Crystal & Symmetry & System & Functional & Result \\
\hline
B2GaP3 & I-4m2 & at 300 K & ML-r2SCAN+rVV10 & isotopically pure lattice thermal conductivity 105 W/(m K) \\
CaTiV2O8 & C2/m, monoclinic & temp. 300 K & ML-r2SCAN & isotopically pure lattice thermal conductivity 3.5 W/(m K) \\
Sc3VAu2O8 & P21/m, monoclinic & temperature: 300 & ML-r2SCAN & mean lattice thermal conductivity with one isotope of each element at 300 K by the Boltzmann equation in r2SCAN 5.3 W/(m K) \\
CdAl3SiP5 & C2221 & temperature: 300 & ML-r2SCAN & mean lattice thermal conductivity with one isotope of each element at 300 K by the Boltzmann equation in r2SCAN 19.0 W/(m K) \\
CaSnSe3 & Pnma, orthorhombic & temp. 300 K & ML-r2SCAN+rVV10 & isotopically pure lattice thermal conductivity 1.73 W/(m K) \\
CuSc5S8 & F-43m & at 300 K & ML-r2SCAN & isotopically pure lattice thermal conductivity 4.4 W/(m K) \\
LaMg2GaO5 & P-1, triclinic & - & ML-r2SCAN & mean lattice thermal conductivity with one isotope of each element at 300 K by the Boltzmann equation in r2SCAN 3.3 W/(m K) \\
SrHfS3 & P63/mmc, hexagonal & - & ML-r2SCAN+rVV10 & mean lattice thermal conductivity with one isotope of each element at 300 K by the Boltzmann equation in r2SCAN 2.10 W/(m K) \\